- Ta2Rh2SiTe (I-42d), (110) face: ML-r2SCAN meta-GGA E_vac − E_VBM 4.24 eV